Ce3MgIr8 [R3m]
functional: ML-DFT-r2SCAN
Debye velocity: 2.36 km s⁻¹

Zn2Au [C2/c]
functional: ML-DFT-r2SCAN
dielectric loss factor ε″ at 633 nm wavelength: 18.7

NaO3 [Imm2]
functional: ML-r2SCAN and HSE06
second-order elastic constant C66: 12.7 GPa

MgK4O3 [Cc]
functional: ML-r2SCAN+U
K/G: 2.49

OSrZn4 [Imm2]
functional: ML-DFT-r2SCAN
ρ0λ product: 18.7 ×10⁻¹⁶ Ω m²

PbIBr2 [C2/m]
functional: ML-r2SCAN with spin–orbit coupling
r²SCAN bandgap including SOC: 1.71 eV

Sn3Co2Zr [Cmcm]
functional: ML-DFT-r2SCAN
ρ0λ product: 25.7 ×10⁻¹⁶ Ω m²

Ta2Sn2Hg2GeW [Ibam]
functional: ML-DFT-r2SCAN
ε″ (interband, 2 eV): 23.4

CaB2TeO6 [R-3], Si on B's site, in the growth that favours it most
functional: ML-r2SCAN with HSE06 band edges
remark: further charges may be stable
formation energy at the VBM for charge state 0: 3.05 eV

BiSc(NO4)2 [P-3m1]
functional: ML-DFT-r2SCAN
compressional wave velocity: 5.09 km s⁻¹

La6ZrY5 [C2/m]
functional: ML-r2SCAN+rVV10
ρ0λ product: 21.0 ×10⁻¹⁶ Ω m²

Bi4Sn2MgNi [Pmn2_1]
functional: ML-r2SCAN+rVV10
DOS at EF: 0.360 per eV per atom

CdCN2(001) surface [P2_1/c], from the bulk band edges
functional: ML-r2SCAN+rVV10
CBM depth below vacuum: 2.75 eV

BiSc(AsO4)2 [P4/nbm]
functional: ML-r2SCAN shifted to the HSE06 gap with spin–orbit coupling
optical absorption coefficient for vertical transitions at a wavelength of 589 nm: 0.0 per μm

Au3Sn3GaAl2Se3S6 [Cmcm]
functional: ML-DFT-HSE06
estimated lowest direct bandgap including spin-orbit interaction: 1.49 eV

Au2RuCoLa8 [P2/m]
functional: ML-DFT-r2SCAN
resistivity × MFP, worst axis: 33.8 ×10⁻¹⁶ Ω m²